Rb2Sr3ThS6 [C2/m] by ML-r²SCAN+rVV10 shifted to the HSE06 gap → n∞ 2.05
Li4AlCoMo2F16 [#1] by ML-r²SCAN+U shifted to the HSE06 gap → n∞ 1.492
Ca3MgCd3As3H5 [#4] by ML-r²SCAN shifted to the HSE06 gap → n∞ 2.80
MgGaAlO4 [#74] by ML-r²SCAN shifted to the HSE06 gap → n∞ 1.76
TlUBiO6 [#14] by ML-r²SCAN shifted to the HSE06 gap → n∞ 2.26
LiN5 [#8] by ML-r²SCAN+rVV10 shifted to the HSE06 gap → n∞ 1.72
Na4PuMo4O16 [I41/a] by ML-r²SCAN shifted to the HSE06 gap → n∞ 1.88
HgGeF6 [P-31c] by ML-r²SCAN+U shifted to the HSE06 gap → n∞ 1.544
RaTe2 [#15] by ML-r²SCAN+rVV10 shifted to the HSE06 gap → n∞ 3.11
NiMn2O8 [#147] by ML-r²SCAN+U+rVV10 shifted to the HSE06 gap → n∞ 2.47
CaTiTeO6 [#4] by ML-r²SCAN shifted to the HSE06 gap → n∞ 1.96
Ba5P4 [#64] by ML-r²SCAN shifted to the HSE06 gap → n∞ 2.86